Predictions of a model fitted to DFT

Formula; Symmetry; Case; Functional; Remark; Result
cubic ordered ZnSe0.25S0.75; P-43m, cubic; Al-for-Zn substitution (Al_Zn); ML-HSE; further charges may be stable; E(+1/0) - E_VBM 3.01 eV
melt-quenched amorphous AlHfON (27.9 at.% Al, 12 at.% Hf, 48.7 at.% O and 11.4 at.% N); -; -; ML-r2SCAN+rVV10; a learned potential made the glass; E 165 GPa
Rb4Si5O12; P42/n; at 300 K; ML-r²SCAN; -; phonon thermal conductivity of the isotopically pure crystal 1.17 W m⁻¹ K⁻¹
zirconium trialuminide on top of aluminum nitride (10-10); -; -; ML-r2SCAN with HSE06 band edges; this method failed a lab check; n-type SBH 2.43 eV